Values estimated by a neural network for known or invented materials (not first-principles results).

[ML-r2SCAN meta-GGA] MgZn4Al10O20 (space group R3m): electron effective mass = 0.4 m_e